ML estimates

Cu₂GaBS₄ [I4̄, no. 82], sulfur-on-boron antisite
functional: ML-r2SCAN with HSE06 band edges
remark: further charges may be stable
trap level Et − Ev (+/0): 0.46 eV

ullmannite-type BiIrSe, bromine dopant on a selenium site
functional: ML-DD-RSH-CAM
remark: further charges may be stable
trap level Et − Ev (+/0): 1.07 eV